CsMg2As2 (I4/mmm) was studied in ML-r2SCAN+rVV10, where its estimated VBM–CBM gap equals 0.0 eV.

MgCo3 (R-3m) was studied in ML-r2SCAN meta-GGA, where its estimated VBM–CBM gap equals 0.0 eV.